Estimates, from a fitted model

# ML-estimated band-gap energy [eV]
Ge$_{0.86}$Sn$_{0.14}$S, 1.50
Tl$_{1.7}$Cs$_{0.3}$Sn$_2$S$_5$, 1.84
CaAg0.97Cu0.03As, 0.52
Ba$_5$Sb$_3$O$_9$F [Cm, #8], 3.19
InGaHg$_5$S$_8$, 1.83
RbAlS2, 4.57
Nd$_3$H$_2$I$_9$Cl$_2$, 3.31
H$_2$Ge$_2$S$_5$, 3.48